* As3CaGe3InP4Te (P-1, #2): ML-hybrid DFT (HSE06) ion-clamped dielectric constant 11.9
* Cl9F2Ir2PbRb (Cm, #8): ML-DFT (r2SCAN) high-frequency dielectric constant ε∞ (r2SCAN) 3.90